A fitted model's guesses for possibly hypothetical materials (not simulated directly).

[ML-DFT-r2SCAN] Cu₃Zn₆Mg₁₅Hf₁₀ (space group P4mm, No. 99): Re(ε) at 633 nm = -7.3
[ML-DFT-r2SCAN] Zn₃MgSc (space group Cmcm, No. 63): Re(ε) at 633 nm = -10.4
[ML-r2SCAN+rVV10] Rh₃MnS₄ (space group P4̄3m, No. 215): Re(ε) at 633 nm = 2.2
[ML-DFT-r2SCAN] Rh₂ZnNiBa (space group P4/nmm, No. 129): Re(ε) at 633 nm = -3.2
[ML-DFT-r2SCAN] La4Ge3Au (space group Pmm2): Re(ε) at 633 nm = 5.4
[ML-DFT-r2SCAN] V2Ni9Ga (space group I4/mmm): Re(ε) at 633 nm = -9.4
[ML-DFT-r2SCAN] K4LiCd3F12 (space group Im-3m): Re(ε) at 633 nm = 1.4
[ML-DFT-r2SCAN] La6ScGaAs (space group Fm-3m): Re(ε) at 633 nm = -9.3